Machine-learning estimates for materials that may not exist (not calculations)

| crystal | space group | functional | α_s (opaque sample) [%] |
|---|---|---|---|
| In4GaBi | P4/mmm | ML-r²SCAN | 12.3 |
| Ca₃Ni₂Cu₂P₄ | P3̄m1, no. 164 | ML-r²SCAN | 57.0 |
| Zr₆MnSi₂ | P6̄2m, no. 189 | ML-r²SCAN | 41.9 |
| Y₂ScNiIr₂Ga₃ | Amm2, no. 38 | ML-r²SCAN | 39.9 |
| In₃Mo₂Ru | Cmmm, no. 65 | ML-r²SCAN | 44.7 |
| Y₂Mn₃Ga₈Ni₄ | P1, no. 1 | ML-r²SCAN | 42.8 |
| BaMgIrAl₂ | P4/mmm, no. 123 | ML-r²SCAN | 59.1 |
| Ba₂IrTe₃ | R3̄m, no. 166 | ML-r²SCAN | 67.2 |
| FePd₄CuIn₂ | P4/mmm, no. 123 | ML-r²SCAN | 35.9 |
| Sc₆Pt₂Ga | Immm, no. 71 | ML-r²SCAN | 43.7 |
| KCo₄Si₈ | P3̄m1, no. 164 | ML-r²SCAN | 54.1 |
| Mg₁₇Cu₅Pt₃ | P4₂/mnm, no. 136 | ML-r²SCAN | 20.5 |
| W3Al8 | C2/m | ML-r²SCAN | 52.0 |
| SrPtIn2 | Cmmm | ML-r2SCAN+rVV10 | 40.5 |
| Ra2LaReMo12O39 | Fm-3m | ML-r²SCAN | 68.1 |
| SrCu₂Ga | R3̄m, no. 166 | ML-r²SCAN | 33.7 |
| SrCaPtGa | R3m, no. 160 | ML-r2SCAN+rVV10 | 36.3 |
| CoCu2NiSn2PdAu | Cm | ML-r²SCAN | 37.7 |
| Ta₂NiSi | Amm2, no. 38 | ML-r²SCAN | 44.9 |
| CaZr₂C | R3̄m, no. 166 | ML-r²SCAN | 49.7 |
| Rh₂RuSb | Fm3̄m, no. 225 | ML-r²SCAN | 39.3 |
| La₅CrMg₄ | P3̄, no. 147 | ML-r²SCAN | 38.6 |
| Sr₁₂Mg₆As | Im3̄, no. 204 | ML-r²SCAN | 39.1 |
| Sc₄Mn₅Sb₄Rh | P2/c, no. 13 | ML-r²SCAN | 51.7 |
| Y₃AgAu₂Cu₂In | Amm2, no. 38 | ML-r²SCAN | 39.3 |
| CaMg2Pd2 | I4/mmm | ML-r²SCAN | 27.4 |
| Ba3Mg2Ga3Ni4 | C2 | ML-r²SCAN | 43.4 |
| NbTa₂As | Cmcm, no. 63 | ML-r²SCAN | 41.6 |
| Zn₁₁YAl | C2/m, no. 12 | ML-r²SCAN | 30.9 |
| Hf₃NbAlIn₃C₄ | C2/m, no. 12 | ML-r²SCAN | 43.9 |
| CeFeZn₄ | F4̄3m, no. 216 | ML-r²SCAN | 39.4 |
| Os7Ti3 | P63mc | ML-r²SCAN | 35.6 |